Machine-learning estimates, not calculations

formula  method  remark  work of separation [J/m²]
TiSi2 (010) (Fddd) on tetragonal In (101)  ML-predicted r2SCAN+rVV10  -  1.7
Cu3Au (111)/wolframite-structured InTaO4 (010) stack  ML-predicted r2SCAN+rVV10  this method failed a lab check: a work of adhesion's change between two substrates  1.4
Im-3m Fe(110) on P42/mnm IrO2(110)  ML-predicted r2SCAN+rVV10  -  3.4
orthorhombic YGe3 (010) on cubic TiNiSn (110)  ML-predicted r2SCAN+rVV10  this method failed a lab check: work of separation  2.9
Os (0001)/fluorite-structured CdF2 (111) stack  ML-predicted r2SCAN+rVV10  this method failed a lab check: a work of adhesion's change between two substrates  1.2
Pnnm CuSe2(001) on Pbam Ru5Si3(100)  ML-predicted r2SCAN+rVV10  -  2.8
tetragonal Ba4Sb2O (001) on orthorhombic AlGaN2 (100) [wurtzite (11-20)]  ML-predicted r2SCAN+rVV10  -  1.1
cubic ThP (100) on trigonal Ba3MgNb2O9 (10-12)  ML-predicted r2SCAN+rVV10  this method failed a lab check: work of separation  1.3